Estimated by a model fitted to DFT

{"formula": "Ag(111) [Fm-3m]/Pd2B(101) [Pnnm] interface", "xc": "ML-r2SCAN+rVV10", "work of separation [J/m²]": 2.39}
{"formula": "Mo2GaC(10-10) [P63/mmc]/Ag2GeS3(010) [Cmc21] interface", "xc": "ML-r2SCAN+rVV10", "remark": "this method failed a lab check: work of separation", "work of separation [J/m²]": 1.11}
{"formula": "Cr(100) [Im-3m]/MoC(11-20) [P-6m2] interface", "xc": "ML-r2SCAN+rVV10", "work of separation [J/m²]": 4.18}
{"formula": "P4/mmm FePd(101) on Pm-3m NdCd(111)", "xc": "ML-r2SCAN+rVV10", "work of separation [J/m²]": 3}
{"formula": "Bi2MoO6(110) [Pca21]/BeAl2O4(100) [Pnma] interface", "xc": "ML-r2SCAN+rVV10", "work of separation [J/m²]": 1.71}
{"formula": "Pt2Si(101) [I4/mmm]/Ca2GeO4(100) [Pnma] interface", "xc": "ML-r2SCAN+rVV10", "remark": "this method failed a lab check: work of separation", "work of separation [J/m²]": 0.8}
{"formula": "P42/nmc HfO2(001) on I4mm Pb2ZrTiO6(110) [perovskite (100)]", "xc": "ML-r2SCAN+rVV10", "work of separation [J/m²]": 1.72}
{"formula": "Fm-3m BaF2(110) on P63mc GaN(10-10)", "xc": "ML-r2SCAN+rVV10", "work of separation [J/m²]": 0.79}
{"formula": "PaIr3(111) [Pm-3m]/YP(100) [Fm-3m] interface", "xc": "ML-r2SCAN+rVV10", "work of separation [J/m²]": 2.36}
{"formula": "FeRh(100) [Pm-3m]/NbSe2(0001) [P63/mmc] interface", "xc": "ML-r2SCAN+rVV10", "work of separation [J/m²]": 2.36}
{"formula": "Ta5N6(0001) [P63/mcm]/TmTl(110) [Pm-3m] interface", "xc": "ML-r2SCAN+rVV10", "work of separation [J/m²]": 2.47}
{"formula": "YSi2(001) [I41/amd]/SrNbO3(010) [Pnma] interface", "xc": "ML-r2SCAN+rVV10", "work of separation [J/m²]": 2.29}